Estimates, from a fitted model

Columns: ML-estimated thermal conductivity [W m⁻¹ K⁻¹]; ML-estimated bulk modulus [GPa]
Ge0.81Sn0.19: 7.6, 70
CoIF: 2.51, 24.1
SbS<sub>3</sub>Bi: 0.79, 34.2
Tl3V0.94Sc0.06Se4: 0.285, 26.0
La<sub>0.4</sub>Ce<sub>0.6</sub>Ni<sub>3</sub>B: 9.0, 141
WN0.0302C0.9768: 99, 400
Cu<sub>2</sub>AsO<sub>3</sub>: 1.84, 62
Nb0.83Hf0.17P: 12.5, 190
Sr<sub>3</sub>Te<sub>6</sub>Ge<sub>2</sub>: 0.74, 29.8
BaGa<sub>2</sub>Sn<sub>2</sub>Se<sub>6</sub>S: 0.51, 31.3
Zr<sub>0.74</sub>Y<sub>0.26</sub>O<sub>1.926</sub>: 2.41, 165
Pr<sub>8</sub>Cu<sub>3</sub>H<sub>15</sub>BrO<sub>25</sub>: 1.68, 78
Tb<sub>3</sub>TaSe<sub>7</sub>: 0.73, 65
FeMnO<sub>3</sub>: 6.5, 176
Ge<sub>0.9</sub>Ga<sub>0.1</sub>: 13.9, 68
AgNdGa<sub>4</sub>S<sub>8</sub>: 0.87, 52
K<sub>3</sub>H<sub>2</sub>I<sub>2</sub>Cl<sub>3</sub>: 0.72, 13.6
Ca(AsSe<sub>3</sub>)<sub>2</sub>: 1.28, 28.0
Nd<sub>2</sub>P<sub>4</sub>Pt<sub>7</sub>: 8.9, 171
Mo<sub>2.06</sub>Se<sub>2.7</sub>S<sub>0.3</sub>: 2.28, 57
Ge<sub>0.99</sub>Te<sub>0.01</sub> (#227): 18.1, 70
Nb<sub>0.68</sub>Sb<sub>0.32</sub>BO<sub>4</sub>: 6.5, 137
CaAl<sub>3</sub>F<sub>11</sub>: 4.26, 81
Sn4Se3: 1.23, 36.0